Q: What does ML-DFT-HSE06 give for Cs2IrBr2N6F13 [R-3]?
A: The estimated smallest direct band-gap energy Eg,dir is 3.52 eV.

Q: What does ML-DFT-r2SCAN give for Hf2V3Rh [R-3m]?
A: The C33 is 280 GPa.

Task: estimate the ML-DFT-r2SCAN result for FePd2Pt3 [No. 111].
Answer: minimum plasma energy ħω_p 4.32 eV

Task: estimate the ML-DFT-r2SCAN result for Ca2ZnTi2O7 [P21/c].
Answer: valence-band Fröhlich constant 4.1